# Properties predicted by machine learning

At the ML-r2SCAN+rVV10 level, Al2CdAg2Hg3Te6Se2 (Pc) (remark: without LO-TO splitting) shows a highest Γ-point phonon frequency of 351 cm-1.
At the ML-DFT (r2SCAN) level, the BiLiOSe(100) surface (P4/nmm, No. 129) shows an ionisation energy of 4.74 eV.
At the ML-HSE06 + spin-orbit coupling level, the Al0.9375In0.0625As/Mg0.875Cd0.125Se heterojunction, strained to InP (001) (remark: this method failed a lab check) shows a CBO (Cd0.125Mg0.875Se − In0.0625Al0.9375As) of 0.00 eV.
According to ML-DFT (r2SCAN), the SnTi2CaO6(130) surface (Pmc21, No. 26) has a γ_surf of 0.89 J/m2.
At the ML-DFT (r2SCAN) level, AlGa5Pt6 (Immm, No. 71) shows a plasma frequency ωp of 6.43 eV.
At the ML-r2SCAN+rVV10 level, a single Mg ↔ Hg site swap in MgHgSe2 (P422, No. 89) (charge: 0) shows a formation energy of a close antisite pair of 0.09 eV.
At the ML-DD-RSH-CAM level, Ba vacancy in KBa2SmSi4O12 (P42nm) (remark: further charges may be stable; 4f levels left out) shows an ε(+/0) − Ev of 1.50 eV.
According to ML-r2SCAN and r2SCAN+rVV10, SnNa8Sb4 (Fd-3m, No. 227) has a total (electronic + ionic) dielectric constant of 10.6.